compound & space group & case & functional & remark & ionisation energy [eV] \\
\hline
Fr2ICl5 & Fm-3 & (100) surface & ML-DFT-r2SCAN & - & 5.92 \\
CsCdBr3 & Pm-3m & (211) surface & ML-DFT-r2SCAN & - & 6.90 \\
Li4Mg3O5 & R-3m & (01-12) surface & ML-DFT-PBEsol & - & 4.43 \\
K2Hf2Se5 & Pbca & (101) surface & ML-DFT-r2SCAN & - & 4.43 \\
Ba$_{2}$ScUS$_{6}$(001) surface & P2$_{1}$/c & - & ML-DFT-r2SCAN & - & 4.39 \\
Ga$_{2}$Cu$_{7}$Hg$_{15}$B$_{7}$S$_{30}$(120) surface & P2/c & - & ML-DFT-r2SCAN & - & 5.31 \\
cooperite (platinous sulfide) & - & (102) surface plane & ML-DFT-r2SCAN & - & 5.69 \\
AlGaSb$_{2}$(112) surface & P$\bar{4}$m2 & - & ML-r2SCAN+rVV10 & - & 4.90 \\
CdBe$_{2}$S$_{3}$(100) surface & Imm2 & - & ML-r2SCAN+rVV10 & - & 6.52 \\
DyMnInO$_{5}$(201) surface & Pbam & - & ML-r2SCAN+U & 4f levels left out & 5.84 \\
PbSn3S4 & Pm & (11-1) surface & ML-r2SCAN+rVV10 & - & 4.82 \\
Cs$_{2}$HgO$_{2}$(001) surface & I4/mmm & - & ML-r2SCAN+D4 & - & 2.96 \\
Al$_{2}$GeO$_{5}$(100) surface & Pnma & - & ML-DFT-r2SCAN & - & 8.32 \\
YLaO3 & R-3 & (10-11) surface & ML-r2SCAN+rVV10 & - & 4.67 \\
LaHf$_{6}$N$_{9}$(11$\bar{2}$3) surface & R$\bar{3}$ & - & ML-DFT-r2SCAN & - & 4.32 \\
AlFeCaSrO5 & P212121 & (001) surface & ML-DFT-r2SCAN & - & 4.40 \\